Estimated by a model fitted to DFT

According to estimated HSE06, interstitial W atoms with charge 0 in Si2N2O (Cmc21) (orthorhombic) has a diffusion barrier of 0.89 eV.
At the surrogate HSE06 level, interstitial Zr diffusion in GaN (P63mc) (wurtzite, charge +2) shows a migration energy of 1.83 eV.
At the ML-estimated r2SCAN level, Au(i)(+3) in Ga2O3 (β-phase) shows a migration enthalpy of 1.05 eV.
According to ML-predicted HSE06, Ru interstitial [+4] in BAs (F-43m) (zinc-blende) has an energy barrier for diffusion (excluding formation) of 2.9 eV.
At the ML-estimated r2SCAN level, mobile interstitial Fe in the 0 charge state in bixbyite Sc2O3 shows an energy barrier for diffusion (excluding formation) of 0.73 eV.
At the ML-predicted r2SCAN level, Ga interstitial [-1] in ZnTe (F-43m) (zinc-blende) shows a hopping barrier for long-range diffusion of 0.93 eV.
According to surrogate r2SCAN, Re migration by the vacancy mechanism in SiC (P63mc) (4H, on C's site, paired with a vacancy of C, charge +2) has a long-range migration barrier of 4.95 eV.
At the ML-estimated r2SCAN level, the -1 state of vacancy-mediated Sc_Be (V_Be partner) in BeO (wurtzite) shows an activation energy for migration of 2.28 eV.
According to surrogate r2SCAN, Ga_i carrying total charge +1 in rutile GeO2 has a kinetic barrier to long-range diffusion of 0.55 eV.
At the estimated r2SCAN level, Br in interstitial configuration [+3] in SnO2 (P42/mnm) (rutile) shows a kinetic barrier to long-range diffusion of 1.11 eV.
According to surrogate HSE06, vacancy-mediated silicon diffusion in GaSb (F-43m) (zinc-blende, on Ga's site, paired with a vacancy of Ga, charge -2) has a hopping barrier for long-range diffusion of 1.95 eV.
According to ML-predicted HSE06, the interstitial Ge atom, q = +4 in Y3Al5O12 (garnet) has a rate-limiting migration barrier of 1.39 eV.
According to estimated r2SCAN, the Ge_Si–V_Si complex in NiSi2 (Fm-3m) (fluorite-type) has a hopping barrier for long-range diffusion of 1.55 eV.
According to ML-HSE06, interstitial C atoms [+2] in α-quartz SiO2 has a migration barrier of 1.64 eV.
At the ML-r2SCAN level, As hopping via vacancies in CaF2 (Fm-3m) (fluorite-type, on F's site, paired with a vacancy of F, charge -1) shows a migration enthalpy of 2.14 eV.
At the ML-r2SCAN level, Ca atom at an interstitial site, q = +2 in rhombohedral LaAlO3 shows an activation energy for migration of 1.55 eV.
At the ML-estimated HSE06 level, the +1 state of diffusing Mn interstitials in germanium shows a diffusion barrier of 0.39 eV.
At the surrogate r2SCAN level, the -2 state of Mo substituting Cd and migrating via a Cd vacancy in zinc-blende CdTe shows a hopping barrier for long-range diffusion of 1.39 eV.
According to ML-estimated r2SCAN, diffusing Sb interstitials in the +3 charge state in Al2O3 (corundum) has a hopping barrier for long-range diffusion of 3.18 eV.
At the ML-estimated HSE06 level, the +2 state of Ag in interstitial configuration in In0.5Ga0.5As, with In and Ga in alternate (001) planes (the real alloy is mostly random) shows a migration barrier of 0.5 eV.
According to ML-HSE06, vacancy-assisted La on Si sites (with V_Si) with charge +3 in Si (diamond-cubic) has a migration barrier of 2.59 eV.
At the ML-r2SCAN level, Pt(i)(+1) in LiTaO3 (rhombohedral) shows a long-range migration barrier of 1.6 eV.
According to ML-predicted r2SCAN, substitutional C on the La sublattice diffusing with a La vacancy in the -2 charge state in La2O3 (hexagonal) has an activation energy for migration of 2.19 eV.
At the estimated r2SCAN level, diffusing Co interstitials with charge +3 in orthorhombic YF3 shows a hopping barrier for long-range diffusion of 2 eV.
According to ML-estimated r2SCAN, diffusing As interstitials in the +3 charge state in SnO (tetragonal) has a rate-limiting migration barrier of 1.1 eV.
According to estimated r2SCAN, the +1 state of Se on the C site paired with a C vacancy in C (Fd-3m) (diamond-cubic) has a kinetic barrier to long-range diffusion of 9.06 eV.
At the ML-predicted r2SCAN level, I in interstitial configuration with charge -1 in BN (P63/mmc) (hexagonal) shows a kinetic barrier to long-range diffusion of 0.27 eV.
According to ML-r2SCAN, vacancy-mediated N_As (V_As partner) in the +1 charge state in zinc-blende AlAs has a migration barrier of 2.66 eV.
At the ML-r2SCAN level, Au on interstitial sites in the +1 charge state in GaP (F-43m) (zinc-blende) shows a migration barrier of 0.51 eV.
At the ML-r2SCAN level, the -2 state of Cu_Zn + V_Zn complex in ZnS (zinc-blende) shows a migration enthalpy of 1.29 eV.
According to surrogate r2SCAN, Cl(P) diffusing via V(P) in the +3 charge state in InP (F-43m) (zinc-blende) has a rate-limiting migration barrier of 2.23 eV.
At the ML-r2SCAN level, Sn migration by the vacancy mechanism in TiSi2 (Fddd) (C54, on Si's site, paired with a vacancy of Si) shows a migration barrier of 1.13 eV.